Machine-learning estimates for real and hypothetical materials (not calculations).

ML-DFT-HSE06 run on MgGeTe2 (R-3m), N on Te's site (remark: further charges may be stable) finished: acceptor ionization energy (0/−1) = 0.00 eV
ML-r2SCAN with HSE06 band edges run on InAlP2(001)–Fe3Ge interface (remark: this method failed a lab check) finished: n-SBH = 1.04 eV
ML-DFT-r2SCAN run on LaAlO3 (Pm-3m), neutral Al vacancy, Al-rich finished: E_f = 13.10 eV
ML-DFT-r2SCAN run on Ru6Rh5Sb (Immm) finished: predicted band gap = 0.00 eV
ML-DFT-r2SCAN run on Cl in hcp Co at 400 K finished: intergranular segregation free energy = -1.13 eV
ML-DFT-r2SCAN run on trigonal Al3Fe9Nb2Ni5Y6 (P3m1, no. 156) finished: free-carrier plasma frequency = 1.49 eV
ML-DFT-r2SCAN run on hexagonal BiO9Pd2Sr3 (P63/mmc, no. 194) (remark: without LO-TO splitting) finished: highest phonon wavenumber at q = 0 (without LO–TO splitting) = 655 cm⁻¹
ML-r2SCAN+rVV10 run on orthorhombic Bi5Ge6Si4Y20 (Cmcm, no. 63) finished: free-carrier plasma frequency = 1.34 eV
ML-r2SCAN+rVV10 run on cubic Ce3In4Pd3 (I-43d, no. 220) finished: modulus of rigidity = 27.2 GPa
ML-r2SCAN+rVV10 run on 1L MoTe2 in contact with Zn(0001) finished: ideal work of separation (unrelaxed) = 0.47 J m-2
ML-DFT-r2SCAN run on amorphous Si46Ti30Mg24 oxide (remark: a learned potential made the glass) finished: predicted electronic gap counting tail states = 3.12 eV
ML-DFT-r2SCAN run on tetragonal BiRh2Si (P4/mmm, no. 123) finished: predicted band gap = 0.00 eV
ML-DFT-r2SCAN run on face-centered cubic Rh, dilute Ag dopant finished: solution enthalpy referenced to the pure solute element = 1.13 eV
ML-DFT-r2SCAN run on orthorhombic RhRu2SiV2W (Amm2, no. 38) finished: predicted band gap = 0.00 eV
ML-DFT-r2SCAN run on O-terminated diamond(100)–ScGe interface finished: interfacial energy γ = -5.62 J m-2
ML-DFT-HSE06 run on YP5 (P21/m), Se on P's site (remark: further charges may be stable) finished: donor level (+1/0) above Ev = 0.65 eV
ML-DFT-r2SCAN run on (11-20)-oriented rhombohedral LaRu4Y surface (R3m, no. 160) finished: work function = 3.54 eV
ML-DFT-HSE06 run on orthorhombic As4PdSe8Tl2 (Cmc21, no. 36) finished: predicted band gap = 1.50 eV
ML-r2SCAN+rVV10 run on bilayer ScHCl (remark: this method failed a lab check) finished: W_sep = 0.232 J m-2
ML-r2SCAN+D3 run on a-Te0.35As0.31Ge0.19S0.08Si0.07 (remark: a learned potential made the glass) finished: energy of formation (E_form) = 0.03 eV/atom
ML-r2SCAN+rVV10 with HSE06 band edges run on Pd(111) on orthorhombic BaTiO3(010) (remark: this method failed a lab check) finished: n-SBH = 0.57 eV
ML-HSE06 + spin-orbit coupling run on In0.9375Al0.0625As0.875Sb0.125/AlSb on ZnTe(001) (remark: this method failed a lab check) finished: Ev(In0.9375Al0.0625As0.875Sb0.125) - Ev(AlSb) = -0.14 eV
ML-DFT-r2SCAN run on (001)-oriented monoclinic Ag3NaO12Ta4 surface (Pm, no. 6) finished: surface energy γ = 1.05 J m-2
ML-HSE06 + spin-orbit coupling run on Al0.1875Ga0.8125As0.8125P0.1875/Si interface on a (110) GaAs substrate (remark: this method failed a lab check) finished: Ev(Al0.1875Ga0.8125As0.8125P0.1875) - Ev(Si) = -0.07 eV